rhombohedral GeSb₂Te₄(0001) with an orthorhombic GeSe(100) overlayer by ML-r²SCAN+rVV10 with HSE06 band edges → VBO (GeSe relative to GeSb₂Te₄) -0.2 eV
Fm-3m ScN(100) on P21/c La2SiO5(100), fit 2 by ML-r²SCAN+rVV10 with HSE06 band edges → VBO (ScN relative to La₂SiO₅) 2.9 eV
SiO₂(001) (I4̄2d) with a tetragonal PrOCl(001) overlayer by ML-r²SCAN+rVV10 with HSE06 band edges (remark: 4f levels left out) → VBO (PrOCl relative to SiO₂) 1.7 eV
tetragonal SnO₂(100) with a rhombohedral RbTmO₂(0001) overlayer by ML-r²SCAN+rVV10 with HSE06 band edges (remark: 4f levels left out) → VBO (RbTmO₂ relative to SnO₂) 2.8 eV
tetragonal Si₃Ge(210) [diamond structure (310)] with a tetragonal Sr₃Ti₂O₇(001) overlayer by ML-r²SCAN+rVV10 with HSE06 band edges → VBO (Sr₃Ti₂O₇ relative to Si₃Ge) -3.3 eV
cubic BN(110) with a tetragonal RuIn₃(100) overlayer by ML-r²SCAN+rVV10 with HSE06 band edges → VBO (RuIn₃ relative to BN) 3.0 eV
monoclinic GdTaO₄(111̄) with a rhombohedral InF₃(0001) overlayer by ML-r²SCAN+rVV10 with HSE06 band edges (remark: 4f levels left out) → VBO (InF₃ relative to GdTaO₄) -2.7 eV
cubic Cu₃NbSe₄(110) with a trigonal SnSe₂(0001) overlayer by ML-r²SCAN+rVV10 with HSE06 band edges → VBO (SnSe₂ relative to Cu₃NbSe₄) -0.7 eV
cubic GaP(110) with a rhombohedral Al₂O₃(0001) overlayer by ML-r²SCAN+rVV10 with HSE06 band edges → VBO (Al₂O₃ relative to GaP) -2.6 eV
tetragonal ZrO₂(101) with an orthorhombic BaCO₃(100) overlayer by ML-r²SCAN+rVV10 with HSE06 band edges → VBO (BaCO₃ relative to ZrO₂) 0.2 eV
cubic InP(111)A with a cubic LiI(111) overlayer, lattice match 4 by ML-r²SCAN+rVV10 with HSE06 band edges → VBO (LiI relative to InP) -1.2 eV
F-43m AlAs(110) on Fm-3m Rb2S(110) by ML-r²SCAN+rVV10 with HSE06 band edges → VBO (AlAs relative to Rb₂S) 1.4 eV
monoclinic HfO₂(111) with a tetragonal BaSrTi₂O₆(110) [perovskite (100)] overlayer by ML-r²SCAN+rVV10 with HSE06 band edges → VBO (BaSrTi₂O₆ relative to HfO₂) 0.5 eV
orthorhombic BaCu₂Se₂(101) with an orthorhombic CsO(011) overlayer, lattice match 2 by ML-r²SCAN+rVV10 with HSE06 band edges → VBO (CsO relative to BaCu₂Se₂) 0.3 eV
tetragonal Ca₄Sb₂O(001) with a cubic NaBr(100) overlayer by ML-r²SCAN+rVV10 with HSE06 band edges → VBO (NaBr relative to Ca₄Sb₂O) -3.5 eV
Fd-3m La2Zr2O7(110) on Pbam Ca2SnO4(010) by ML-r²SCAN+rVV10 with HSE06 band edges → VBO (La₂Zr₂O₇ relative to Ca₂SnO₄) 0.0 eV
F-43m GaAs(110) on Cmc21 Zn2PN3(100) by ML-r²SCAN+rVV10 with HSE06 band edges → VBO (GaAs relative to Zn₂PN₃) 1.4 eV
Fm-3m TmN(100) on Fm-3m PbTe(100), fit 2 by ML-r²SCAN+rVV10 with HSE06 band edges (remark: 4f levels left out) → VBO (TmN relative to PbTe) 0.1 eV
Fm-3m Cs2SnCl6(111) on P63mc ZnO(11-20) by ML-r²SCAN+rVV10 with HSE06 band edges → VBO (Cs₂SnCl₆ relative to ZnO) -1.7 eV
trigonal SrMg₂Bi₂(101̄1) with a tetragonal Bi₂O₂Te(101) overlayer by ML-r²SCAN+rVV10 with HSE06 band edges → VBO (Bi₂O₂Te relative to SrMg₂Bi₂) -1.2 eV
P-3m1 Ba3MgNb2O9(11-20) on Pnma SrZrO3(001) by ML-r²SCAN+rVV10 with HSE06 band edges → VBO (Ba₃MgNb₂O₉ relative to SrZrO₃) 0.0 eV
Pbcn MgTe2O5(110) on P63mc GaN(0001)A by ML-r²SCAN+rVV10 with HSE06 band edges → VBO (MgTe₂O₅ relative to GaN) 1.0 eV
hexagonal MoSe₂(0001) with an orthorhombic RuSb₂(010) overlayer by ML-r²SCAN+rVV10 with HSE06 band edges → VBO (RuSb₂ relative to MoSe₂) 0.0 eV
orthorhombic Ba₂ZnSb₂(010) with a SiO₂(001) (P4₁2₁2) overlayer by ML-r²SCAN+rVV10 with HSE06 band edges → VBO (SiO₂ relative to Ba₂ZnSb₂) -5.0 eV